Predictions of a model fitted to DFT for known or invented materials (not calculations).

ML-r²SCAN+rVV10 with HSE06 band edges run on BaPdS2(010) deposited on SrBi2O4(100) finished: valence band offset Ev(film) − Ev(substrate) = 1.26 eV
ML-r2SCAN run on BiNbSe2 (R-3m), (01-15) surface finished: workfunction = 4.50 eV
ML-r²SCAN+rVV10 run on melt-quenched amorphous Ge50Si18Sb8S24 (at.%) (remark: a learned potential made the glass) finished: mass density = 4.12 g/cm³
ML-HSE06 run on ordered K0.5Rb0.5Y3Cl2O4 (P21) finished: estimated E_gap = 5.45 eV
ML-HSE06 run on CaRh2O4 (P21/c), V on Rh's site (remark: further charges may be stable) finished: charge-state transition level (0/+) referenced to the VBM = 0.92 eV
ML-HSE06 run on amorphous As28Ga14Ge14S35Se9 (remark: a learned potential made the glass) finished: estimated E_gap (excl. tail states) = 2.16 eV
ML-r²SCAN+rVV10 with HSE06 band edges run on AgCuInGaTe4 (I-4), W-for-Cu substitution (remark: further charges may be stable) finished: charge-state transition level (0/+) referenced to the VBM = 0.73 eV
ML-r²SCAN+rVV10 run on Sr3SbBS3 (P63/mmc), (11-24) slab finished: surface formation energy = 0.76 J m⁻²